| compound | space group | case | method | adsorption energy of C by RPBE [eV] |
|---|---|---|---|---|
| S1 Se7 Zn8 | F-43m | (110) surface plane | ML-RPBE | 4.76 |